# Properties predicted by machine learning for real and hypothetical materials

[ML-HSE06 + spin-orbit coupling] GaSb/In0.125Al0.875As0.5625Sb0.4375 on InP(001) (remark: this method failed a lab check): hole barrier from the first layer into the second = 0.9 eV